| crystal | method | remark | interfacial work of separation [J/m^2] |
|---|---|---|---|
| hexagonal TaS2 (0001)/cubic LaCd (100) junction | ML-r²SCAN+rVV10 | this method failed a lab check | 3.03 |
| cubic LuMg (110)/bcc W (100) junction | ML-r²SCAN+rVV10 | this method failed a lab check | 3.70 |